Learned estimates of DFT results for possibly hypothetical materials (not first-principles results).

| Compound | Symmetry | System | Method | Remark | Result |
|---|---|---|---|---|---|
| SrAlSbO5 | C2/c | - | ML-r²SCAN and HSE06 | - | static permittivity 10.3 |
| (Ta<sub>2</sub>O<sub>5</sub>)<sub>0.504</sub>(ZrO<sub>2</sub>)<sub>0.425</sub>(Sc<sub>2</sub>O<sub>3</sub>)<sub>0.071</sub> glass | - | - | ML-r²SCAN with HSE06's shift | a learned potential made the glass; this method failed a lab check | predicted Tauc gap 4.76 eV |
| Al0.5625Ga0.4375Sb/AlSb on Al0.1875Ga0.8125Sb(001) | - | - | ML-HSE06 + SOC | this method failed a lab check | electron barrier from the first layer into the second 0.03 eV |
| Pd3Sn on Si(111) | - | - | ML-DFT-r2SCAN | - | interface energy -0.12 J/m² |
| ScNbRh<sub>2</sub>Bi<sub>2</sub>(100) slab | Pmn2<sub>1</sub> | from the bulk band edges | ML-DFT-r2SCAN | - | ionization energy 4.05 eV |
| Sr<sub>3</sub>Se<sub>2</sub>S | I4/mmm | at 300 K | ML-r²SCAN+rVV10 | - | isotopically pure lattice thermal conductivity 9.0 W/(m K) |
| non-crystalline Si0.71Ta0.29OxNy (N/(N+O) = 0.26) | - | - | ML-DFT-r2SCAN | a learned potential made the glass | formation energy -2.33 eV/atom |
| Cs<sub>4</sub>AuAgP<sub>2</sub> | C2/m | - | ML-r²SCAN+rVV10 | - | hole mass 1.45 m_e |
| single-layer SnSe<sub>2</sub> on an Al (100) electrode | - | - | ML-r²SCAN+rVV10 with HSE06 band edges | this method failed a lab check | electron barrier 0.29 eV |
| Mg<sub>3</sub>Ge<sub>2</sub>O<sub>5</sub>(OH)<sub>4</sub> homobilayer | - | - | ML-r²SCAN+rVV10 | this method failed a lab check | work of separation 0.348 J/m² |
| Ta<sub>3</sub>O<sub>4</sub>Cl | P3c1 | - | ML-DFT-r2SCAN | - | predicted band gap 0.33 eV |
| K<sub>4</sub>Rb<sub>8</sub>Zn<sub>3</sub>Cl<sub>18</sub> | R-3 | - | ML-r²SCAN+rVV10 | - | hole mass 17.9 m_e |